Estimates, from a fitted model

Columns: ML-estimated bulk modulus [GPa]; ML-estimated Young's modulus [gigapascals]; ML-estimated shear modulus G [gigapascals]
NaPtI4Cl is 13.1 14.8 5.6
Pt3C2 is 225 166 64
Cd(HS)2 is 18.7 24.2 9.3
DyGaGe is 80 117 46.6
Re2Ga is 272 318 126
CoCr(ONa)6 is 62 74 29.0
LuZnSi2H2 is 84 138 58
Zn0.9Fe0.1Se is 62 70 26.0